Surrogate-model predictions

Crystal  Method  Remark  Ideal work of separation [J m-2]
Ta$_2$C(01$\bar{1}$1) (P$\bar{3}$m1)/RuO$_2$(100) (P4$_2$/mnm) stack  ML-r²SCAN+rVV10  -  4.2
Hf$_2$Ge(112) (I4/mcm)/Pt$_2$Si(101) (I4/mmm) stack  ML-r²SCAN+rVV10  -  3.8
Cmcm Ca3VN3(001) on R-3c NaNO3(0001)  ML-r²SCAN+rVV10  -  1.4
film of Na(110) on TaN-terminated Ta$_2$N($\bar{1}$2$\bar{1}$1)  ML-r²SCAN+rVV10  this method has passed no lab check, and failed one on pairs that react  1.2
Hf$_5$Ge$_3$(10$\bar{1}$0) (P6$_3$/mcm)/KLuS$_2$(10$\bar{1}$4) (R$\bar{3}$m) stack  ML-r²SCAN+rVV10  this method failed a lab check: work of separation  1.3
Ag$_2$O(110) (Pn$\bar{3}$m)/RuGa$_2$(111) (Fddd) stack  ML-r²SCAN+rVV10  -  2.5
film of Al$_3$Sc(111) on Li$_2$O(111)  ML-r²SCAN+rVV10  this method failed a lab check: a work of adhesion's change between two substrates  0.6
CaPtF$_6$(01$\bar{1}$2) (R$\bar{3}$)/AgGaTe$_2$(101) (I$\bar{4}$2d) stack  ML-r²SCAN+rVV10  -  0.4
Ag(110) (Fm$\bar{3}$m)/NaYS$_2$(0001) (R$\bar{3}$m) stack  ML-r²SCAN+rVV10  this method failed a lab check: work of separation  0.6
Fm-3m ScS(100) on I4/mcm Mo2B(001)  ML-r²SCAN+rVV10  -  2.3
I41/amd Sn(101) on P6/mmm ScB2(11-20)  ML-r²SCAN+rVV10  -  2.3
P4mm PbTiO3(210) on F-43m BeTe(110)  ML-r²SCAN+rVV10  -  0.9
Im-3m Mo(100) on F-43m TaRuSb(100)  ML-r²SCAN+rVV10  this method failed a lab check: work of separation  3.5
Fm-3m PbS(110) on P-62m SrP(10-10)  ML-r²SCAN+rVV10  -  1
CaAg(111) (Cmcm)/Ti$_2$AlN(0001) (P6$_3$/mmc) stack  ML-r²SCAN+rVV10  -  2.4
Sr$_2$SnS$_4$(100) (Ama2)/Sr$_2$GeSe$_4$(100) (Ama2) stack  ML-r²SCAN+rVV10  -  1.1
BaSiN$_2$(010) (Cmce)/TlF(100) (Pbcm) stack  ML-r²SCAN+rVV10  -  0.3
TaC(100) (Fm$\bar{3}$m)/ThTe(100) (Pm$\bar{3}$m) stack  ML-r²SCAN+rVV10  -  2.8
Pm-3m TiRe(111) on Pm-3m FeNi3(111)  ML-r²SCAN+rVV10  -  4.7
ScSi(001) (Cmcm)/Mg$_2$V$_2$O$_7$(001) (P$\bar{1}$) stack  ML-r²SCAN+rVV10  this method failed a lab check: work of separation  1.5
Cr(110) (Im$\bar{3}$m)/Mo$_3$Si(100) (Pm$\bar{3}$n) stack  ML-r²SCAN+rVV10  -  4.4
Pm-3m TiTc(110) on I4/mcm Ta2Si(211)  ML-r²SCAN+rVV10  -  5.1
Cu(100) (Fm$\bar{3}$m)/Zr$_3$Te(100) (I$\bar{4}$) stack  ML-r²SCAN+rVV10  -  2.6
Zr(10$\bar{1}$1) (P6$_3$/mmc)/ScS(100) (Fm$\bar{3}$m) stack  ML-r²SCAN+rVV10  -  1.9
K$_3$P(10$\bar{1}$0) (P6$_3$/mmc)/FeP$_2$(010) (Pnnm) stack  ML-r²SCAN+rVV10  -  0.7
MoSi$_2$(101) (I4/mmm)/RbTbSe$_2$(10$\bar{1}$1) (R$\bar{3}$m) stack  ML-r²SCAN+rVV10  this method failed a lab check: work of separation  0.7
VFeSb(110) (F$\bar{4}$3m)/AlP(110) (F$\bar{4}$3m) stack  ML-r²SCAN+rVV10  -  2.5
Pd$_2$Si(10$\bar{1}$0) (P$\bar{6}$2m)/B(10$\bar{1}$1) (R$\bar{3}$m) stack  ML-r²SCAN+rVV10  this method failed a lab check: work of separation  3.1
P63/mmc Sr(0001) on R-3m RbLuO2(10-14)  ML-r²SCAN+rVV10  this method failed a lab check: work of separation  0.5
Fd-3m LaRu2(100) on Cmcm ZrSi2(010)  ML-r²SCAN+rVV10  -  4.5
Ti$_2$N(111) (P4$_2$/mnm)/KLuS$_2$(10$\bar{1}$4) (R$\bar{3}$m) stack  ML-r²SCAN+rVV10  this method failed a lab check: work of separation  1.2
Mo(110) (Im$\bar{3}$m)/BaMg$_2$P$_2$(0001) (P$\bar{3}$m1) stack  ML-r²SCAN+rVV10  this method failed a lab check: work of separation  2